Q: What does ML-r²SCAN+rVV10 give for lanthanum stannate (space group P2_1/c, monoclinic)?
A: The hole DOS effective mass is 6.4 m_e.

Q: What does ML-DFT-r2SCAN give for BaKB5O9 (space group P2_1/c, monoclinic)?
A: The hole DOS effective mass is 12.3 m_e.